Surrogate-model predictions

We ran ML-estimated HSE06 on one Sn atom in place of a host Ge atom and Li on the Ge sublattice on neighbouring sites in rutile GeO2 in P42/mnm (remark: shallow levels aren't counted) and found that its thermodynamic +1/0 level above the valence band is 0.58 eV.
We ran ML-predicted HSE06 on Sc on Si's site next to interstitial Cl in 4H-SiC (remark: shallow levels aren't counted) and found that its E(0/-2) − E_VBM is 2.81 eV.
We ran ML-predicted HSE06 on the first-neighbour pair formed by one P atom in place of a host Al atom and a single O vacancy in corundum (Al2O3) and found that its binding energy (positive if they attract) (P_Al(-2) + v_O(0) → P_Al–v_O(-2)) is 2.02 eV.
When the nearest-neighbour pair of the O vacancy and I occupying one O site in monoclinic ZrO2 is calculated with ML-predicted HSE06, the binding energy with pair and constituents neutral is 1.01 eV.
We ran estimated HSE06 on the W_Hf-H_i complex in polar orthorhombic HfO2 and found that its fixed-charge binding energy for W_Hf(+1) + H_i(+1) → W_Hf–H_i(+2) is 0.01 eV.
We ran ML-predicted r2SCAN on the -4 state of Fe_Al + V_Al complex in wurtzite AlN and found that its activation energy for migration is 2.24 eV.
We ran ML-HSE06 on the Be_In-Mg_Ga complex in crystalline InGaZnO4, with Ga and Zn ordered in rows and found that its binding energy in the neutral charge state is 0.65 eV.
When substitutional sodium on the tin sublattice beside a Ge_Sn substitution in rutile SnO2 in P42/mnm is calculated with surrogate HSE06, the binding energy when E_F lies at mid-gap is 0.56 eV.
We ran estimated HSE06 on a nearest-neighbor pair of a K_i interstitial and a missing nitrogen atom in wurtzite GaN in P63mc (remark: shallow levels aren't counted) and found that its ε(+2/+1) referenced to the valence band edge is 2.35 eV.
We ran ML-r2SCAN on interstitially diffusing W [+3] in In2O3 in Ia-3 (bixbyite) and found that its activation energy for migration is 1.75 eV.
We ran ML-r2SCAN on As atom at an interstitial site with charge -1 in C in Fd-3m (diamond-cubic) and found that its rate-limiting migration barrier is 4.01 eV.
When vacancy-mediated molybdenum diffusion in NiSi in Pnma (orthorhombic, on Si's site, paired with a vacancy of Si) is calculated with ML-predicted r2SCAN, the migration barrier is 1.82 eV.
When Cd substituting for Ce next to substitutional Sc on the Ce sublattice in fluorite CeO2 is calculated with ML-estimated HSE06, the neutral complex dissociation energy is 1 eV.
We ran ML-HSE06 on Be in place of one B atom paired with Ta substituting for B in bulk hexagonal BN (remark: shallow levels aren't counted) and found that its transition level for +1/0 relative to the VBM is 3.18 eV.
When an interstitial Fe atom next to the Ni interstitial in silicon is calculated with ML-estimated HSE06, the binding energy for Fe_i(0) + Ni_i(0) → Fe_i–Ni_i(0) is 0.18 eV.
When a single Se atom replacing O and the Cu_i defect side by side in wurtzite BeO is calculated with ML-predicted HSE06, the binding energy (positive if they attract) (Se_O(0) + Cu_i(+1) → Se_O–Cu_i(+1)) is 0.69 eV.